A fitted model's guesses for possibly hypothetical materials (not simulated directly):

Compound	Space group	Functional	Predicted energy gap [eV]
BaMoO4	#13	ML-HSE06	4.7
B34H30N4O12	#2	ML-HSE06	4.8
ZnSc2O4	#160	ML-HSE06	4.8
Cs2CdSeO4	#7	ML-HSE06	4.6
BaCr4O7	Cmcm	ML-HSE06	3.4
Mg2Sb4SiI8	#156	ML-HSE06	1.0
Ra2SrSe3	#164	ML-HSE06	2.9
Ca7Pb2S7F48	#146	ML-HSE06	6.2
Ni2SnV3(PO4)6	#1	ML-HSE06	2.0
Bi3TlS6	#11	ML-DD-r2SCANH with spin-orbit coupling	1.2
C16H19ClO	#5	ML-HSE06	4.7
Ac2AlBN4	#82	ML-HSE06	2.7
MgCu4P3	#123	ML-HSE06	0.0
LaGd5Co6O18	P321	ML-HSE06	2.9
ordered Cs1.5K0.5MnCl4	#164	ML-HSE06	5.5
La2CoSb3	#6	ML-HSE06	0.0
Y2Ni3GaSi4	#115	ML-HSE06	0.0
ordered Si0.3Sn0.7O2	#65	an ML model of an optimally tuned hybrid with spin-orbit coupling	4.4
Cs4Mo6S13	#15	ML-HSE06	1.7
B2N2Se	C2/c	ML-HSE06	2.7
Rb2As2Sb	#69	ML-HSE06	0.7
MgMn2(PO4)2	#1	ML-HSE06	4.8
C10H5BrF2N2	P21	ML-HSE06	3.9
ordered Si0.125Sn0.875Ag2P2	#150	ML-HSE06	0.5